These calculated values have been blurred a little, so none is exact

approximate hybrid DFT (HSE06) predicts that the complex formed by substitutional Fe on the Ga site and substitutional Ge on the Ga site in β-Ga2O3 has a binding energy for (Fe_Ga-Ge_Ga)^2+ from Fe_Ga^1+ + Ge_Ga^1+ (positive if bound) of -0.46 eV.
approximate hybrid DFT (HSE06) predicts that the complex formed by substitutional C on the O site and substitutional W on the Hf site in monoclinic HfO2 (remark: the host may rearrange around C_O–W_Hf(+8); C_O–W_Hf(+8) may not be converged; the host may rearrange around C_O–W_Hf(+7); C_O–W_Hf(+7) may not be converged; C_O–W_Hf can rearrange into a lower defect) has a (8+/7+) transition level above the valence band of 1.49 eV.
approximate hybrid DFT (HSE06) gives the complex formed by substitutional P and H in an interstitial position in Si a binding energy for neutral pair from neutral constituents (positive if bound) of 1.09 eV.
approximate hybrid DFT (HSE06) gives the complex formed by substitutional C on the O site and substitutional Ga on the Al site in sapphire (Al2O3) a binding energy for (C_O-Ga_Al)^2- from C_O^2- + Ga_Al^0 (positive if bound) of 0.82 eV.
approximate hybrid DFT (HSE06) predicts that interstitial Ge (Ge_i) diffusion in ordered ferroelectric Hf0.5Zr0.5O2 (q=+4) has a migration energy barrier along the [1 0 0] direction of 2.69 eV.
approximate hybrid DFT (HSE06) predicts that the complex formed by substitutional As on the N site and substitutional Cd on the Ga site in GaN (remark: As_N–Cd_Ga can rearrange into a lower defect) has a binding energy for neutral pair from neutral constituents (positive if bound) of 0.28 eV.